Estimates, from a fitted model

At ambient conditions the ML-estimated atomic volume of Ba2CoNi2O2S2 is 16.46 Å³.

The ML-estimated average volume per atom of Cs4Ag6S5 (P-62c) (room temperature) is 32.0 Å³.

As a reference point, Ca3Mo3I4O10 has an ML-estimated mean atomic volume of 20.1 Å³.

Students should remember that Ag5IrF9 has an ML-estimated volume per atom of 14.08 Å³.